Output of a DFT surrogate for real and hypothetical materials (not first-principles results):

Formula; Symmetry; Functional; Room-temperature resistivity [uOhm cm]
Mg12Cr3In4P2N2; R3m; ML-r²SCAN; 56
Nb4In2GaCo3C7; P31m; ML-r²SCAN; 53
CaHo2CdNi5Ge5; P-3m1; ML-r²SCAN; 22
HfAlGa2; I4/mmm; ML-r²SCAN; 12